Machine-learning estimates, not calculations

film of KNbO3(100) [Amm2] on SrTiN2(001) [P4/nmm]
functional: estimated r2SCAN+rVV10
ideal work of separation: 0.57 J/m^2

Sc(0001)/α-cristobalite-structured SiO2(111)
functional: estimated r2SCAN+rVV10
remark: this method failed a lab check: a work of adhesion's change between two substrates
ideal work of separation: 2.15 J/m^2

P4/mbm YB4(001) on P-421m BaS3(001)
functional: estimated r2SCAN+rVV10
remark: this method failed a lab check: work of separation
ideal work of separation: 3.15 J/m^2

Pd(111)/MoSi2(101)
functional: estimated r2SCAN+rVV10
remark: this method has passed no lab check, and failed one on pairs that react
ideal work of separation: 4.38 J/m^2

film of Ag2F(01-11) [P-3m1] on CdCl2(0001) [R-3m]
functional: estimated r2SCAN+rVV10
remark: this method failed a lab check: work of separation
ideal work of separation: 0.41 J/m^2

Rh(001)/Sr-ended SrVO3(001)
functional: estimated r2SCAN+rVV10
remark: this method has passed no lab check, and failed one on pairs that react
ideal work of separation: 1.43 J/m^2

film of Nb5Te4(110) [I4/m] on MnIr(110) [P4/mmm]
functional: estimated r2SCAN+rVV10
ideal work of separation: 2.12 J/m^2

film of NbIr(100) [P4/mmm] on MgSiAs2(100) [I-42d]
functional: estimated r2SCAN+rVV10
remark: this method failed a lab check: work of separation
ideal work of separation: 3.16 J/m^2